Machine-learning estimates, not calculations

According to estimated HSE06, Ta on Zr's site next to interstitial Cr in monoclinic ZrO2 has a binding energy for E_F pinned at mid-gap of -0.18 eV. At the surrogate HSE06 level, Y on Hf's site next to interstitial Cr in m-HfO2 (remark: shallow levels aren't counted) shows a ε(0/-1) referenced to the valence band edge of 4.03 eV. According to surrogate HSE06, the V_Ga-Na_i complex in wurtzite GaN has a complex binding energy for total charge 0 of 1.72 eV. According to ML-HSE06, an As atom occupying a Ti site paired with a Ni atom at an interstitial site in rutile (TiO2) has a neutral-state association energy of 0.54 eV. According to ML-HSE06, C on O's site next to interstitial Cl in bixbyite In2O3 has an energy released by the reaction C_O(+4) + Cl_i(+1) → C_O–Cl_i(+5) of -0.91 eV. At the surrogate r2SCAN level, interstitial Pd diffusion in LaAlO3 (R-3c) (rhombohedral, charge +3) shows a kinetic barrier to long-range diffusion of 2.43 eV. At the ML-estimated HSE06 hybrid DFT level, vanadium migration by the vacancy mechanism in SiC (P63mc) (4H, on Si's site, paired with a vacancy of Si, charge 0) shows a migration barrier of 5.54 eV. At the surrogate r2SCAN level, Sb migration by the vacancy mechanism in Cu (Fm-3m) (fcc, on Cu's site, paired with a vacancy of Cu) shows a rate-limiting migration barrier of 0.82 eV.